- BaPtSn3 (I4mm): ML-r2SCAN bulk resistivity at room temperature 20.1 uOhm cm
- K$_3$UNp$_2$N$_6$ (C2/m, #12): ML-r2SCAN predicted electronic band gap 0.48 eV
- CrCuTeP$_3$O$_{13}$ (Cc, #9): ML-PBEsol+U optical permittivity ε$_{opt}$ 4.82
- monoclinic LaAgGe2Te3S3 (C2/c): ML-r2SCAN shear modulus 14.1 GPa
- Ba14YZn10Sb17 (Cmc21): ML-r2SCAN+rVV10 electron band mass 0.38 m_e
- amorphous Ge$_{0.59}$Si$_{0.41}$O$_{1.58}$N$_{0.28}$: ML-r2SCAN+rVV10 (remark: a learned potential made the glass) E 68 GPa
- B$_2$O$_3$NH$_3$ (R3, #146): ML-HSE06 predicted electronic band gap 7.14 eV
- K2Na3Te (Cmm2): ML-PBEsol with spin–orbit coupling bulk resistivity at room temperature 13.1 uOhm cm
- amorphous HfO$_2$–Y$_2$O$_3$–Al$_2$O$_3$ (84.4 mol% HfO$_2$, 10.4 mol% Y$_2$O$_3$, 5.2 mol% Al$_2$O$_3$): ML-r2SCAN (remark: a learned potential made the glass) static dielectric constant ε$_0$ 18.4
- TiSi$_7$C$_8$ (F-43m, #216), (210) face, from the bulk band edges: ML-HSE06 E$_{vac}$ − E$_{VBM}$ 5.99 eV
- Mg$_3$Sb$_2$(01-11) [P-3m1] on a Ge(111) [Fd-3m] substrate: ML-r2SCAN+rVV10 (remark: this method failed a lab check) work of separation 1.18 J/m^2
- Ge4Te3S (P-1), Te vacancy, in the growth that favours it most: ML-r2SCAN+rVV10 with HSE06 band edges (remark: further charges may be stable) defect formation energy at mid-gap 1.72 eV